Machine-learning estimates, not calculations

estimated r²SCAN+rVV10 gives Re(0001)/fluorite-type ThO₂(110) (remark: this method failed a lab check: a work of adhesion's change between two substrates) a work of separation of 1.29 J/m².
estimated r²SCAN+rVV10 gives P-6m2 LiPd(0001) on Pm-3m AuZn(111) a work of separation of 2.59 J/m².
estimated r²SCAN+rVV10 gives tetragonal CuAlS₂(110) covered by cubic BaO(100) a work of separation of 0.89 J/m².
estimated r²SCAN+rVV10 gives P-3m1 Nd2O3(0001) on Fm-3m BaS(100) a work of separation of 0.6 J/m².
estimated r²SCAN+rVV10 predicts that fcc Pt(111) covered by trigonal Co₂AlSi₂(011̄1) has a work of separation of 4.07 J/m².
estimated r²SCAN+rVV10 predicts that ferroelectric orthorhombic ZrO₂(100) covered by β-W(100) (remark: this method failed a lab check: work of separation) has a work of separation of 2.9 J/m².
estimated r²SCAN+rVV10 predicts that rutile RuO₂(100) covered by D022 NbGa₃(112) has a work of separation of 2.44 J/m².
estimated r²SCAN+rVV10 gives tetragonal PbClF(001) covered by tetragonal Ba₂SnO₄(001) a work of separation of 0.4 J/m².